Surrogate-model predictions

ML-r²SCAN+rVV10 predicts that FeSe2 (010) deposited on AlAsO4 (01-12) has an ideal work of separation (W_sep) of 0.69 J/m^2.
ML-r²SCAN+rVV10 gives V2GaC (0001) deposited on RbLaS2 (0001) (remark: this method failed a lab check: work of separation) an ideal work of separation (W_sep) of 0.39 J/m^2.